Task: estimate the ML-DFT-r2SCAN result for TlNb₃MnO₁₁ (space group P1).
Answer: m_e* 2.30 m_e

Q: What does ML-r2SCAN+rVV10 give for OsRb₂I₂Cl₄ (space group Fmmm)?
A: The m_e* is 6.1 m_e.